crystal; space group; theory; electron band mass [m₀]
LiH₃₇C₂₁N₈O₉; C2/c, #15; ML-r2SCAN+rVV10; 8.8
potassium bismuth disulfide (KBiS₂); P6₃/mmc, #194; ML-r²SCAN; 0.31
AlBe₂CuSe₄; I4̄, #82; ML-r2SCAN+rVV10; 0.43
AlGaMgTe₄; I4̄, #82; ML-r2SCAN+rVV10; 0.47